| compound | symmetry | theory | n-type DOS effective mass [m_e] |
|---|---|---|---|
| PbYbF$_{5}$ | C2/c | ML-DFT (r2SCAN) | 30 |
| PrHO | P4/nmm | ML-DFT (r2SCAN) | 0.81 |